All values below are estimates from a machine-learned model of what the named method would give, not calculations or measurements. Some random noise has been added.

Note that the ML-r2SCAN bulk-to-interface transfer energy (dopant energy at the best interface site minus that in the semiconductor) for the Ga (α-gallium)/Si(111) interface with a single scandium interstitial (remark: an idealized interface) is about -2.6 eV.
For the separation energy per unit area (after relaxation, impurity kept on the side that minimizes the energy) of NiAl(110)/Ni$_{2}$Si(210) with phosphorus at a dose of 2.4e14 cm^-2 between film and substrate (remark: not checked against measurements), ML-r2SCAN yields 2.03 J/m².
If ML-HSE06 is used for a monovacancy with one As and two P substituted in its first shell in diamond-cubic Ge (Fd-3m), the resulting total binding energy (energy released on assembling the neutral cluster from isolated neutral defects) is 4.1 eV.
Checked the ML-HSE06 E_bind (neutral pair from neutral constituents, > 0 is attractive) for a pair made of a Cd-on-Ga substitution and an O vacancy defect in IGZO (InGaZnO4) (P2/m, ordered alloy) and got 3.0 eV.
The ML-r2SCAN segregation energy for one copper atom in an interstitial position at an interface site in the Tl/Si(100) stack (remark: an idealized interface) is -1.2 eV.
The predicted dopant segregation energy (positive if the dopant prefers the semiconductor interior to every interface site) for beryllium substituting for Si placed at the Gd (hcp)-on-SiGe(100) interface (remark: an idealized interface), using ML-r2SCAN, is -1.2 eV.
With exchange and correlation described by ML-HSE06, the complex binding energy (neutral defects, > 0 is attractive) for a defect pair of sodium in an interstitial position and tantalum in an interstitial position in zincblende GeSi (F-43m, cubic, alloy in an ordered configuration) is 0.7 eV.
With the ML-HSE06 functional, the binding energy for an added palladium atom on top of the layer as a nearest neighbour of the hafnium-on-Te substitution in monolayer MoTe$_{2}$ (remark: all defects neutral) works out to 1.77 eV.
Next is the silicon-silicon pair (Si_O–Si_O) in anatase TiO2 (I41/amd, tetragonal), where ML-HSE06 puts the binding energy (positive if they attract) (between neutral defects) at -2.9 eV.
For a single selenium atom replacing Si at the interface that Si(111) forms with Er (remark: an idealized interface), the segregation energy (best interface site versus semiconductor bulk, negative values favour pile-up) at the ML-r2SCAN level of theory is -1.66 eV.
The ML-r2SCAN data give the interfacial work of separation (both surfaces relaxed, impurity retained by the one that binds it more strongly) for a film of Nb(110) on Ta$_{2}$B(101) with an amount of sulfur equivalent to 0.83 ML at the interface (remark: not checked against measurements) as 2.71 J/m².
With ML-HSE06, the interstitial-to-cluster binding energy for α-Ge containing interstitial sodium attached to the N3V cluster (remark: all defects neutral) is 3.2 eV.
Turning to N substituting for O next to a Nb interstitial (N_{O}–Nb_{i}) in rutile SnO2, the ML-HSE06 pairing energy for neutral defects (positive = bound) amounts to 3.61 eV.
When the Cl_O-Sb_O associate in sinoite (Si2N2O) is treated with ML-HSE06, the binding energy (positive = bound) for neutral defects is 3.3 eV.
The ML-HSE06 complex binding energy (positive = bound) for neutral defects for substitutional molybdenum on the titanium site neighboring manganese in an interstitial position (Mo_Ti–Mn_i) in rutile TiO2 (#136) is 2.2 eV.
